These calculated values have been blurred a little, so none is exact.

Property: binding energy of the complex (positive = bound) for (Li_Zn–Mg_Zn)[1+] from Li_Zn[1+] + Mg_Zn[0]; system: a lithium–magnesium defect pair (Li_Zn–Mg_Zn) in InGaZnO4 (indium gallium zinc oxide) (P2/m, ordered alloy structure); approximate PBE0 value: about -0.24 eV.
Approximate HSE | a selenium–silicon defect pair (Se_P–Si_In) in InP (indium phosphide) | binding energy of the complex (positive = bound) for n-type limit, EF = Ec | -0.68 eV
Density functional theory with approximate HSE puts the binding energy of the complex (positive = bound) for p-type limit, EF = Ev for an aluminum–silicon defect pair (Al_Si–Si_C) in 4H-CSi (remark: Al_Si–Si_C(+5) may not be converged) at about 1.6 eV.
The value we adopt for the approximate HSE binding energy of the complex (positive = bound) for (Nb_Ti–H_i)[2+] from Nb_Ti[1+] + H_i[1+] of a niobium–hydrogen defect pair (Nb_Ti–H_i) in rutile O2Ti (P42/mnm) (remark: sensitive to the host's soft mode) is 0.17 eV.
Estimated binding energy of the complex (positive = bound) for (F_O–S_O)[1+] from F_O[1+] + S_O[0] for a fluorine–sulfur defect pair (F_O–S_O) in monoclinic HfO2 (remark: a level of F_O–S_O may be missing) (approximate r²SCAN): 0.3 eV.
The approximate HSE number for the binding energy of the complex (positive = bound) for n-type limit, EF = Ec of a vacancy–vacancy defect pair (V_Ge–V_O) in rutile GeO2 (remark: v_Ge–v_O can rearrange into a lower defect; v_Ge(-4) may not be converged; v_Ge can rearrange into a lower defect) is 2.35 eV.
Property: binding energy of the complex (positive = bound) for (Zr_La–V_O)[2+] from Zr_La[1+] + V_O[1+]; system: a zirconium–vacancy defect pair (Zr_La–V_O) in hexagonal La2O3 (P-3m1); approximate PBE0 value: about 0.31 eV.
The binding energy of the complex (positive = bound) for Fermi level at the host's own trapped hole's level that approximate HSE assigns to C on O's site next to interstitial H in β-Ga2O3 (C2/m) (remark: C_O–H_i(+5) may not be converged; the host may rearrange around C_O–H_i(+5); C_O(+5) may not be converged) is -1.53 eV.
This section concerns a niobium–fluorine defect pair (Nb_Hf–F_i) in baddeleyite-type HfO2 (remark: Nb_Hf–F_i can rearrange into a lower defect; the host may rearrange around F_i(0); F_i can rearrange into a lower defect), whose binding energy of the complex (positive = bound) for (Nb_Hf–F_i)[1+] from Nb_Hf[1+] + F_i[0] in approximate r²SCAN is about 0.0 eV.
Turning to P on Si's site next to a vacancy of O in HfSiO4 (I41/amd), the approximate HSE binding energy of the complex (positive = bound) for (P_Si–V_O)[3-] from P_Si[1-] + V_O[2-] amounts to about 1.9 eV.
